{"formula": "Ca4Hf3O10", "sg": "Pbca", "case": "at 300 K", "xc": "ML-DFT (r2SCAN)", "heat capacity weighted anharmonic linewidth percent of frequency": 3.12}
{"formula": "calcium gold tin sulfide CaAu2SnS4", "sg": "I222, No. 23", "xc": "ML-r²SCAN + SOC", "valence spin splitting [meV]": 19.56}